Surrogate-model predictions for materials that may not exist (not simulated directly)

formula & space group & theory & remark & result \\
\hline
orthorhombic Al$_3$FeTc$_2$ & Pmmm, No. 47 & ML-r2SCAN & - & spin polarisation of current 2 % \\
Pnma LaYO$_3$(100)/F$\bar{4}$3m InP(110) interface & - & ML-r²SCAN+rVV10 & - & shortest distance across 2.12 Å \\
Bi5PdSe4 & I4/mmm & ML-r²SCAN+rVV10 & - & interband ε2 (0.75 eV) 36.7 \\
triclinic C$_4$H$_9$KO$_7$ & P$\bar{1}$, No. 2 & ML-r²SCAN+rVV10 & - & hydrostatic bulk modulus 21 GPa \\
Fm$\bar{3}$m Cu(100)/Imma Zn$_2$SnO$_4$(001) [spinel (100)] interface & - & ML-r²SCAN+rVV10 with HSE06 band edges & this method failed a lab check & hole barrier 2.54 eV \\
monoclinic Cu$_4$TiSi & Cm, No. 8 & ML-r2SCAN & - & interband ε2 (2 eV) 22.0 \\
trigonal RhNiYB$_2$C & P3m1, No. 156 & ML-r2SCAN & - & resistivity times mean free path along best axis 17.8 ×10⁻¹⁶ Ω m² \\
monoclinic Ir$_3$BiNi$_4$ & Pm, No. 6 & ML-r2SCAN & - & volume 14.1 Å³/atom \\
orthorhombic InNi$_4$Pd$_3$ & Immm, No. 71 & ML-r2SCAN & - & daylight through a 10 nm film 25.7 % \\
Rb5Ag3O2 & Pbam & ML-r²SCAN with spin–orbit coupling & - & valence spin splitting 0.00 meV \\
Mg2MnZn3Se6 & Fmm2 & ML-r²SCAN+rVV10 & - & density 4.46 g/cm³ \\
KZn2Ga2AgO6 & R3 & ML-r2SCAN & - & largest clamped film e31f 0.64 C/m² \\
orthorhombic Fe$_2$LaB$_4$ & Immm, No. 71 & ML-r2SCAN & - & states at Fermi level 0.328 per eV per atom \\
Pb3Zn3(PuO6)(PO4)2 & P321 & ML-r2SCAN & - & vibrational free energy (100 K) 64.9 meV/atom \\
Fm$\bar{3}$m SrO(100)/R$\bar{3}$m KYS$_2$(10$\bar{1}$4) interface & - & ML-r²SCAN+rVV10 & - & shortest distance across 2.25 Å \\
I4/mmm Sr$_2$TiO$_4$(001) on top of F$\bar{4}$3m BN(110) & - & ML-r²SCAN+rVV10 with HSE06 band edges & - & conduction offset (film less substrate) -1.90 eV \\